Estimated by a model fitted to DFT

We ran ML-predicted r2SCAN+rVV10 on La2BiO2(101)/Ti2GaC(0001) and found that its W_sep is 2.77 J m⁻².
We ran ML-predicted r2SCAN+rVV10 on CrB4(001)/Na(110) and found that its W_sep is 1.63 J m⁻².
We ran ML-predicted r2SCAN+rVV10 on Te2SO7(010)/CaTe(100) and found that its W_sep is 0.25 J m⁻².
We ran ML-predicted r2SCAN+rVV10 on BaMg2As2(0001)/AlP(111)A and found that its W_sep is 1.17 J m⁻².
We ran ML-predicted r2SCAN+rVV10 on LaMg3(110)/MgTe2O5(001) (remark: this method failed a lab check: work of separation) and found that its W_sep is 3.63 J m⁻².
When V8N(100)/SnSb2Te4(0001) is calculated with ML-predicted r2SCAN+rVV10 (remark: this method failed a lab check: work of separation), the W_sep is 2.47 J m⁻².
We ran ML-predicted r2SCAN+rVV10 on In(001)/YCuO2(10-10) (remark: this method failed a lab check: work of separation) and found that its W_sep is 0.69 J m⁻².
We ran ML-predicted r2SCAN+rVV10 on HfSiS(001)/Na2Te(110) (remark: this method failed a lab check: work of separation) and found that its W_sep is 0.3 J m⁻².